Estimates for ideal, clean interfaces

compound; functional; remark; result
YNi₂(110) [Fd-3m] grown on Ta₃Al₂C(110) [P4₁32]; surrogate r2SCAN+rVV10; -; ideal work of separation (W_sep) 4.45 J/m2
Pb(111)/CaO(001) (rock salt structure); surrogate r2SCAN+rVV10; this method failed a lab check: a work of adhesion's change between two substrates; separation work 0.48 J/m2
HfSiO₄(100) [I4₁/amd] grown on CdSe(110) [F-43m]; surrogate r2SCAN+rVV10; -; ideal work of separation (W_sep) 0.82 J/m2
La(111) on AlN(11−20) (wurtzite structure); surrogate r2SCAN+rVV10; this method failed its lab check; separation work 2.09 J/m2
Ti₃Al(10-10) [P6₃/mmc] grown on Tm(10-11) [P6₃/mmc]; surrogate r2SCAN+rVV10; -; ideal work of separation (W_sep) 2.98 J/m2
Sc₃InN(110) [Pm-3m] grown on LaZn(111) [Pm-3m]; surrogate r2SCAN+rVV10; -; ideal work of separation (W_sep) 2.15 J/m2
P63/mmc Ti(0001) on I-42d CuGaSe2(110); surrogate r2SCAN+rVV10; this method failed a lab check: work of separation; ideal work of separation (W_sep) 2.8 J/m2
PtTe₂(0001) [P-3m1] grown on ThNi₂(10-11) [P6/mmm]; surrogate r2SCAN+rVV10; -; ideal work of separation (W_sep) 1.64 J/m2
CuTe(001) [Pmmn] grown on Ti₆O(0001) [P-31c]; surrogate r2SCAN+rVV10; -; ideal work of separation (W_sep) 2.27 J/m2
ZrB₁₂(111) [Fm-3m] grown on NbSe₂(0001) [P6₃/mmc]; surrogate r2SCAN+rVV10; -; ideal work of separation (W_sep) 1.35 J/m2
Bi₂Ru₂O₇(111) [Fd-3m] grown on Pr(0001) [P6₃/mmc]; surrogate r2SCAN+rVV10; -; ideal work of separation (W_sep) 4.62 J/m2
NbPd₃(001) [I4/mmm] grown on YScO₃(001) [Pnma]; surrogate r2SCAN+rVV10; this method failed a lab check: work of separation; ideal work of separation (W_sep) 2.38 J/m2